Q: What does ML-HSE06 hybrid DFT give for YHfZnAg₃As₈ (P1̄)?
A: The estimated band gap E_g is 0.34 eV.

Q: What does ML-r2SCAN meta-GGA give for NaSm3SiS7 (P63)?
A: The ε_s is 15.0.

Q: What does ML-r²SCAN+U give for LiFeF4 (P21/c)?
A: The E_form is -2.82 eV per atom.

Q: What does ML-r²SCAN+rVV10 with HSE06 band edges give for the BaO-terminated cubic perovskite-structured BaTiO₃(001)/In(101) interface?
A: The Schottky barrier to the conduction band is 0.76 eV.

Q: What does ML-r²SCAN+rVV10 give for ordered Ba₀.₇₅Sr₀.₂₅Se₀.₇₅S₀.₂₅ (P1̄)?
A: The effective mass of holes is 0.99 m_e.

Task: estimate the ML-r2SCAN meta-GGA result for amorphous Re55Y23Si11Ta11 oxide (remark: a learned potential made the glass).
Answer: ΔE_f -2.56 eV per atom

Q: What does ML-r2SCAN meta-GGA give for Ni₃(BO₃)₂ kotoite?
A: The E_form is -1.85 eV per atom.

Q: What does ML-HSE06 hybrid DFT give for Sr₃Zn₆Co₆Bi₃Sb₄ (Pmm2)?
A: The estimated band gap E_g is 0.00 eV.